Estimates, from a fitted model

Lab notebook, p. 12: CsCo$_4$Sb$_6$C$_4$O$_{22}$, ML-estimated average volume per atom = 13.99 Å³/atom
Sb$_2$W$_5$O$_{16}$, ML-estimated atomic volume: 13.5 Å³ (RT)
So the ML-estimated average atomic volume of Sr$_2$TiH$_3$C$_5$O$_5$ is 11.82 Å³.
Update: Na$_2$TlNdTe$_2$Se ML-estimated volume per atom is 31.9 Å³.